Compound & Space group & System & Theory & Remark & Result \\
\hline
cubic Al(110)/hexagonal Mg(0001) junction & - & - & ML-r2SCAN+rVV10 & this method failed a lab check & work of separation 1.40 J/m² \\
Li3ICl2 & Imm2 & - & ML-DFT (r2SCAN) & - & hole mass 1.71 m_e \\
Si11H15F3O4Mo & P-1 & - & ML-hybrid DFT (HSE06) & - & estimated band gap 2.86 eV \\
Zr₂TiPd₃ & Imma & - & ML-DFT (r2SCAN) & - & plasma frequency 3.69 eV \\
Nb₆₈Ti₃₂ amorphous alloy (at.%) & - & - & ML-r2SCAN+rVV10 & a learned potential made the glass & Young's modulus 91 GPa \\
bcc chromium metal & - & dilute-limit Co incorporation & ML-DFT (r2SCAN) & - & heat of solution from its element 0.55 eV \\
Cu₂HgIn₂S₅ & Cm & La-for-Hg substitution, growth conditions most conducive to defect formation & ML-r2SCAN with HSE06 band edges & further charges may be stable & formation energy with Fermi level in mid gap 1.42 eV \\
Si₂₇As₄(100) & I4̄3m & - & ML-r2SCAN+rVV10 & - & surface energy 1.47 J/m² \\